{"compound": "interface between Al(111) and baddeleyite-type ZrO2(−111)", "method": "ML-r2SCAN+rVV10 with HSE06 band edges", "Schottky barrier to the conduction band [eV]": 1.10}
{"compound": "tetragonal Ga8AuCa2", "space_group": "#123", "method": "ML-r²SCAN", "G-modulus [GPa]": 27.9}